# Estimates from a network trained on simulations for possibly hypothetical materials

1. scandium mercury tin nitride Sc₄HgSnN₂ (P-6m2): ML-r2SCAN cohesive energy (E_coh) 5.01 eV atom⁻¹
2. magnesium copper nitride Mg₂CuN₃ (Cmmm): ML-r2SCAN cohesive energy (E_coh) 3.97 eV atom⁻¹
3. calcium zirconium antimonide CaZrSb₂ (I4₁/amd): ML-r2SCAN cohesive energy (E_coh) 4.19 eV atom⁻¹
4. CsRu4Al2Sb2 (P4/mmm): ML-r2SCAN cohesive energy (E_coh) 4.61 eV atom⁻¹
5. MgZn7Sb14PbS30 (I4/mmm): ML-r2SCAN cohesive energy (E_coh) 3.12 eV atom⁻¹
6. Hg5Zn12GeSe6S12 (P-1): ML-r²SCAN+rVV10 cohesive energy (E_coh) 2.86 eV atom⁻¹
7. V4PdRu3 (I4/mmm): ML-r2SCAN cohesive energy (E_coh) 5.45 eV atom⁻¹
8. strontium yttrium silicide Sr₃YSi₈ (R32): ML-r2SCAN cohesive energy (E_coh) 4.27 eV atom⁻¹